These calculated values have been blurred a little, so none is exact

| Crystal | Symmetry | System | Functional | Result |
|---|---|---|---|---|
| 4H-silicon carbide | #186 | As at the Si position complexed with Ti at the Si position | approximate HSE06 | binding energy (positive if they attract) (As_Si(+1) + Ti_Si(0) → As_Si–Ti_Si(+1)) -0.17 eV |
| monoclinic hafnium oxide | - | Mg at the Hf position complexed with Nb at the Hf position | approximate HSE06 | binding energy (positive if they attract) (Fermi level at the conduction band's bottom) -0.42 eV |
| aluminum nitride | - | Mg at the Al position complexed with Mg at the Al position | approximate HSE06 | binding energy (positive if they attract) (between neutral defects) -0.08 eV |